Estimated by a model fitted to DFT

{"compound": "tetragonal LaOBr (001) on rhombohedral GeTe (112̄0)", "method": "ML-r2SCAN+rVV10", "work of separation [J/m²]": 0.29}
{"compound": "fcc Ni (111) on cubic Pd₁₃Te₃ (100)", "method": "ML-r2SCAN+rVV10", "work of separation [J/m²]": 3.21}